Approximate values: calculated results with some random noise added.

The entry for chalcopyrite MgGeAs2(001) on sulvanite-type Cu3TaTe4(100) records the approximate r²SCAN+rVV10 work of separation as about 0.67 J/m².
For the top of the highest hop in which the guest moves for nitrogen-vacancy-assisted migration of nitrogen-site phosphorus in TaN (#187, WC-type), the approximate DFT-r2SCAN value is about 4.2 eV.
The approximate DFT-HSE06 data give the binding energy (positive if they attract) (Zn_In(-1) + Zn_In(-1) → Zn_In–Zn_In(-2)) for Zn on In's site next to Zn on In's site in zinc-blende InP (F-43m) as about -0.4 eV.
Approximate DFT-r2SCAN | argon interstitial migration in Al2O3 (#12, θ-phase, neutral charge state) | upper bound on the migration barrier (within the (1 0 0) plane) | 2.96 eV
Approximate r²SCAN+rVV10 puts the unrelaxed work of separation for the ZrC(100)/monolayer MoSSe (Se side down) contact at 0.65 J/m².
What does approximate DFT-r2SCAN give for the migration barrier (along [0 0 1]) of gold interstitial migration in ZrSiO4 (#141, zircon-type, 1- charge state)? 1.1 eV.
Question: For Sc in place of Ga or In at the interface of In0.25Ga0.75N on GaN(0001) (2.85×10¹⁴ per cm²) (remark: a nearly equal site gives another shift), what is the energy relative to the main interface site (in place of Ga, in the second atomic layer of In0.25Ga0.75N) in approximate DFT-r2SCAN? Answer: 0.07 eV.
Within approximate r²SCAN (VASP, on a learned potential's structure, mesh ang: 45), the segregation energy per defect for W Σ3(112) with Si_W at the tight GB site (2× cell) comes to about -0.38 eV.
Going by approximate r²SCAN+rVV10 with HSE06 band edges, the hole barrier from the lower sheet into the upper for WTeSe on WSi2N4 (remark: this method failed a lab check: barrier for holes) should be -0.5 eV.
Based on approximate DFT-HSE06, the transition level above valence band (+2/0) for a hydrogen–sulfur defect pair (H_{i}–S_{P}) in ZB InP is estimated at 0.51 eV.
For N substituting for As at the In0.5Al0.5As/In0.5Ga0.5As(001) heterointerface (1.44×10¹⁴ atoms/cm²), the approximate DFT-r2SCAN partition energy (inside In0.5Al0.5As less inside In0.5Ga0.5As) is -0.6 eV.
Method: approximate DFT-HSE06; property: migration barrier (in all three dimensions); structure: nitrogen interstitial migration in In2O3 (#206, bixbyite, 3+ charge state); value: 1.10 eV.
Here the transition level above valence band (+4/0) for a phosphorus–cadmium defect pair (P_{N}–Cd_{Ga}) in α-GaN (remark: Cd_Ga–P_N(+4) can rearrange into a lower defect; Cd_Ga–P_N(+4) may not be converged; Cd_Ga–P_N can rearrange into a lower defect) is given by approximate DFT-r2SCAN as about -0.10 eV.
The value we adopt for the approximate DFT-r2SCAN partition energy (inside In0.25Ga0.75As less inside GaAs) of S in place of As at the interface of In0.25Ga0.75As on GaAs(001) (1.56×10¹⁴ per cm²) is about -0.3 eV.
For the transition level below conduction band (+1/-3) for a vacancy–niobium defect pair (V_{Ti}–Nb_{Ti}) in anatase (TiO2) (remark: the host may rearrange around Nb_Ti–v_Ti(+1)), the approximate DFT-HSE06 value is 1.81 eV.
Q: What is the approximate r²SCAN+rVV10 with HSE06 band edges hole barrier from the lower sheet into the upper for a CdPSe3/MoSi2N4 van der Waals heterostructure (remark: this method failed a lab check: barrier for holes)? A: about 0.03 eV.
